Estimates, from a fitted model

For each compound: ML-estimated room-temperature thermal conductivity [W/(cm K)]; ML-estimated Debye temperature [K]
Hg0.94Sn0.06H: 0.061 121
PtTa2S6 (C2/m, no. 12): 0.145 234
CuCo0.4Sn1.6S4: 0.0107 288
Fe3Dy3SbS10: 0.0126 284
Sn2Pb: 0.237 152
HoSiBrO3: 0.0338 367
Cu3BaS4: 0.0286 272
TlSbH2F10: 0.0090 185
TcF4 (Pbca): 0.0273 283
Y0.2Sb1.8S3: 0.0091 226
PrCO3: 0.0182 400
CoBrO: 0.058 220
PdSrDy2O5: 0.0217 392
ZnRb2ICl3: 0.0058 143
YMn3As3: 0.0294 291
Co2S3O9: 0.0288 390
LuI2.7Br0.3: 0.0094 116
Ti3K4O14: 0.0181 345
CeMg4P12: 0.0302 416
AlK2CsF6: 0.0119 298
NdGaOsO5: 0.0359 413
Zn0.8Be0.2Se: 0.050 294
HoTbO3: 0.0233 402
Mn0.97Fe0.02Mg0.005C0.96Si0.04O3 (R-3c, no. 167): 0.0427 521